ML estimates for materials that may not exist (not first-principles results)

Task: estimate the ML-r2SCAN with HSE06 band edges result for aluminum replacing nitrogen (AlN) in Ca(N3)2 (space group Fddd, no. 70) (remark: further charges may be stable).
Answer: (+1/0) level relative to the valence band maximum 2.00 eV